Predictions of a model fitted to DFT (not calculations).

ML-r2SCAN meta-GGA run on Li₂Si₂S₅ (Ccc2), temp. 300 K finished: κph = 3.27 W/m·K
ML-r2SCAN meta-GGA run on LiV₆Cu₇ (C2/m) finished: crystal density = 7.13 g/cm3
ML-r2SCAN meta-GGA run on Mg₃ZrIr₂ (Pmc2₁) finished: L* = 78.9
ML-r2SCAN meta-GGA run on FeNiSi4 (P4/mmm) finished: L* = 68.4
ML-r2SCAN with HSE06 band edges run on ZrOs2 on c-BN(001) (remark: this method failed a lab check) finished: Schottky barrier Φp = 2.34 eV
ML-r2SCAN meta-GGA run on Hf₂ZrInN (P4/mmm) finished: R(633 nm) = 45.3 %
ML-r2SCAN meta-GGA run on Ba₂MgSn₃Ge₄ (P-4m2) finished: dip position in the reflection spectrum = 616 nm
ML-r2SCAN+rVV10 and r2SCAN run on Li₃Al₂GaTe₃Se₃ (Cc) finished: largest longitudinal open-circuit electric field per unit uniaxial stress = 51 mV m/N
ML-r2SCAN meta-GGA run on Zr₃Fe₂Ag (P-3m1) finished: d(log moment)/d(log volume) = 2.31
ML-r2SCAN meta-GGA run on Zn2TaCo2 (Immm) finished: longitudinal elastic wave velocity (vl) = 4.74 km s⁻¹
ML-r2SCAN meta-GGA run on Ni₅Pt (Cmmm) finished: small-sphere absorption in water over the 400–700 nm range = 13.0 μm²/μm³
ML-r2SCAN+U run on CaMn₂Cl₆ (P-3m1) finished: energy of the lowest non-ferromagnetic order relative to the ferromagnetic state = -1 meV per magnetic atom